Output of a DFT surrogate for known or invented materials (not calculations)

| formula | space group | system | method | remark | result |
|---|---|---|---|---|---|
| a-Ge0.71Ta0.29OxNy (N/(N+O) = 0.19) | - | - | an ML model of a learned potential | - | density 4.81 g/cm³ |
| Al3VO6 | P21/m | - | ML-r2SCAN+U | - | bulk modulus 195 GPa |
| I41/amd YPO4(100) on I4/mmm CaO2(001) | - | - | ML-r2SCAN+rVV10 with HSE06 band edges | - | valence offset (film less substrate) -1.58 eV |
| Ho2PbO5 | P21/c | - | ML-hybrid DFT (HSE06) | 4f levels left out | estimated band gap 2.75 eV |
| La2NbC3 (010) surface | Pnma | - | ML-DFT (r2SCAN) | - | adsorption energy of CO by r2SCAN -2.23 eV |
| CaMnTi8(PO4)12 | Cc | - | ML-r2SCAN+U | - | hole mass 19.5 m_e |
| Cs14Be3Br14Cl6 | Fmmm | - | ML-r2SCAN+rVV10 | - | hole mass 7.9 m_e |
| Ir4Co4C (001) surface | I4/mmm | - | ML-DFT (r2SCAN) | - | surface energy 2.18 J/m2 |
| KTP-type KCr(PO4)F (100) surface | - | from the bulk band edges | ML-hybrid DFT (HSE06) | - | ionization energy 7.42 eV |
| a-Si0.56Zr0.24Ca0.2OxNy (N/(N+O) = 0.19) | - | - | ML-r2SCAN with HSE06's shift | a learned potential made the glass; this method failed a lab check | estimated Tauc gap 4.45 eV |
| a-As42S34Sb24 | - | - | ML-r2SCAN+rVV10 | a learned potential made the glass | density 4.38 g/cm³ |
| InSb0.125As0.875/In0.6875Al0.3125As0.8125Sb0.1875 interface, coherently strained to (110)-oriented GaSb | - | - | ML-HSE06+SOC | this method failed a lab check | electron barrier from the first layer into the second 0.33 eV |
| LiV(HPO4)(PO4) | Pc | - | ML-r2SCAN+U | - | hole mass 8.6 m_e |
| clinobarylite (BaBe2Si2O7) | - | point defect Al_Si | ML-r2SCAN with HSE06 band edges | further charges may be stable | transition level above valence band (+1/0) 0.63 eV |
| Ba2Bi2O5 | P21/c | point defect Mg_Bi | an ML model of the study of a defect (r2SCAN, against HSE06's band edges) | further charges may be stable | defect's formation energy in mid-gap, under the growth that favours it 1.05 eV |
| Fm-3m Cs2GeF6(111)/Fm-3m BaF2(111) heterostructure, fit 2 | - | - | ML-r2SCAN+rVV10 with HSE06 band edges | - | valence offset (film less substrate) -1.06 eV |